Al2O3(0001) (R-3c) with a TaVO5(100) (Pnma) overlayer; ML-r2SCAN+rVV10 with HSE06 band edges; VBM of TaVO5 relative to Al2O3: -1.51 eV
CuPN2(100) (I-42d) with a Li3NbO4(110) (I-43m) overlayer; ML-r2SCAN+rVV10 with HSE06 band edges; VBM of Li3NbO4 relative to CuPN2: -2.34 eV
LaAlO3(110) (Pm-3m) with a WSe2(0001) (P6_3/mmc) overlayer; ML-r2SCAN+rVV10 with HSE06 band edges; VBM of WSe2 relative to LaAlO3: 2.33 eV
P63mc ZnO(0001)A on P63mc ZnO(11-20); ML-r2SCAN+rVV10 with HSE06 band edges; VBM of the film relative to the substrate: 0.04 eV
ZnO(11-20) (P6_3mc) with a CaHI(001) (P4/nmm) overlayer, coincidence cell 3; ML-r2SCAN+rVV10 with HSE06 band edges; VBM of CaHI relative to ZnO: -0.09 eV
BiSe2(100) (C2/m) with a BiAlO3(11-20) (R3c) overlayer; ML-r2SCAN+rVV10 with HSE06 band edges; VBM of BiAlO3 relative to BiSe2: -2.07 eV
WS2(0001) (P6_3/mmc) with an OsP2(101) (Pnnm) overlayer; ML-r2SCAN+rVV10 with HSE06 band edges; VBM of OsP2 relative to WS2: 0.12 eV
RbO(011) (Immm) with a BaAgSb(0001) (P6_3/mmc) overlayer; ML-r2SCAN+rVV10 with HSE06 band edges; VBM of BaAgSb relative to RbO: 2.41 eV
PbS(100) (Fm-3m) with a MoSe2(0001) (P6_3/mmc) overlayer; ML-r2SCAN+rVV10 with HSE06 band edges; VBM of MoSe2 relative to PbS: -0.79 eV
AgCd2GaS4(100) (Pmn2_1) with a SnSe(100) (Pnma) overlayer; ML-r2SCAN+rVV10 with HSE06 band edges; VBM of SnSe relative to AgCd2GaS4: 1.26 eV
YPtSb(110) (F-43m) with a Li2O(111) (Fm-3m) overlayer; ML-r2SCAN+rVV10 with HSE06 band edges; VBM of Li2O relative to YPtSb: -3.60 eV
Zr3GeO8(001) (I-42m) with a NaI(100) (Fm-3m) overlayer; ML-r2SCAN+rVV10 with HSE06 band edges; VBM of NaI relative to Zr3GeO8: 2.12 eV
I41/a SrMoO4(001) on I-42d AgAlTe2(101); ML-r2SCAN+rVV10 with HSE06 band edges; VBM of SrMoO4 relative to AgAlTe2: -3.68 eV
Pnma CuSbS2(001) on F-43m BP(110); ML-r2SCAN+rVV10 with HSE06 band edges; VBM of CuSbS2 relative to BP: -0.22 eV
MoTe2(0001) (P6_3/mmc) with a PbSe(110) (Fm-3m) overlayer; ML-r2SCAN+rVV10 with HSE06 band edges; VBM of PbSe relative to MoTe2: 0.46 eV
Sr2ZnN2(001) (I4/mmm) with a Zr2N2S(0001) (P6_3/mmc) overlayer; ML-r2SCAN+rVV10 with HSE06 band edges; VBM of Zr2N2S relative to Sr2ZnN2: -0.88 eV
Cmc21 Si2N2O(110) on R-3m Ca2AsI(0001); ML-r2SCAN+rVV10 with HSE06 band edges; VBM of Si2N2O relative to Ca2AsI: -1.92 eV
AlInP2(112) (P-4m2) [zincblende (110)] with a Ge2Sb2Te5(0001) (P-3m1) overlayer; ML-r2SCAN+rVV10 with HSE06 band edges; VBM of Ge2Sb2Te5 relative to AlInP2: 0.69 eV
BaAl2O4(0001) (P6_322) with a CuI(110) (F-43m) overlayer; ML-r2SCAN+rVV10 with HSE06 band edges; VBM of CuI relative to BaAl2O4: 2.55 eV
P63/mmc InSe(0001) on R3m InGaZnO4(11-20); ML-r2SCAN+rVV10 with HSE06 band edges; VBM of InSe relative to InGaZnO4: 0.94 eV
Fm-3m Xe(110) on I4/mmm Ba4Sb2O(001); ML-r2SCAN+rVV10 with HSE06 band edges; VBM of Xe relative to Ba4Sb2O: -4.80 eV
AgTcO4(001) (I4_1/a) with a SrZn2P2(0001) (P-3m1) overlayer; ML-r2SCAN+rVV10 with HSE06 band edges; VBM of SrZn2P2 relative to AgTcO4: 2.21 eV
ZnTe(110) (F-43m) with a CaS(100) (Fm-3m) overlayer; ML-r2SCAN+rVV10 with HSE06 band edges; VBM of CaS relative to ZnTe: -1.04 eV
K2PdCl4(001) (P4/mmm) with a SnSe(100) (Pnma) overlayer; ML-r2SCAN+rVV10 with HSE06 band edges; VBM of SnSe relative to K2PdCl4: 1.22 eV